* LiB₃O₅ [#33], N substituting for O: ML-DFT-HSE06 (remark: further charges may be stable) transition level above valence band (0/-1) 2.69 eV